Estimates, from a fitted model

Columns: ML-estimated lattice thermal conductivity [W/(m K)]; ML-estimated atomic volume Ω [Å³]; ML-estimated shear modulus G [GPa]; ML-estimated melting temperature [kelvins]; ML-estimated Debye temperature [K]
NaMgN [F4̄3m, #216] is 7.2 13.43 54 1354 607
Si₃Te₂O₄ is 5.0 21.1 18.2 1099 264
Ce₀.₈₆₄₅Pr₀.₀₄₅₅Fe₄Sb₁₁.₉₇ is 1.47 22.3 59 1221 302
CaNaSb is 1.66 29.2 22.6 1350 267
Nd₀.₅₃₄Ho₀.₃₅₆Co₄Sb₁₂.₀₂ is 1.68 22.5 56 1222 293
Pr₃Co₄Sn₁₃ is 1.75 22.1 43.4 1143 266
Yb₀.₉₄Fe₃.₈₄Ru₀.₁₆Sb₁₂.₀₇ is 1.20 22.2 53 1142 285
TaGeRh is 13.5 15.29 94 1967 352
Cu₀.₀₁Bi₁.₈₄Sb₀.₁₆Te₃ [R3̄m, #166] is 0.83 33.4 18.9 852 159
Si2SSe is 6.6 22.8 17.2 989 261
CoSi0.95Ge0.05 is 7.8 11.14 111 1601 611
Ge₂Sc₂S₅ is 2.46 21.2 29.0 1286 321
V₃Ag₉RuO₁₄ is 0.82 13.91 16.3 1058 218
Sr₀.₈₈₃₆Ba₀.₀₅₆₄Fe₄Sb₁₂.₀₈ [Im3̄, #204] is 1.70 22.8 52 1144 290
Sr₀.₂Ca₀.₈Cu₁.₇₅P₂ [I4/mmm, #139] is 2.70 16.50 50.1 1430 345
AlZn₂AgSnS₆ is 2.49 21.9 22.4 1273 274
SrAu₃Pt₃ [Pmmn, #59] is 2.21 18.85 46.1 1589 216
Rb₂Ga₉Ru is 1.29 21.9 28.0 890 247
ScZnSn is 5.1 20.5 47.8 1437 335
GdSi₂GeMoAu is 3.73 17.72 68 1624 325
Ca4HoAs12 is 1.12 22.7 30.6 1273 270
NdGe₂Au is 1.97 20.6 36.6 1328 249
K5.52Rb0.48ZnS4 is 0.89 29.5 10.8 1113 233
SrNi₂Sb₂ is 2.68 20.9 27.2 1431 233